Estimates, from a fitted model

Typical ML-estimated optical dielectric constant of LiTbGa2O5: 3.26
Typical ML-estimated optical dielectric constant of Pb₁.₈₃Mg₀.₂₁Nb₁.₇₉O₆.₃₉: 5.5